Surrogate-model predictions

surrogate r2SCAN+rVV10 run on film of ScGe(001) on Ni(100) finished: work of separation = 3.6 J/m²
surrogate r2SCAN+rVV10 run on film of Mg(0001) on MoP(0001) finished: work of separation = 3.36 J/m²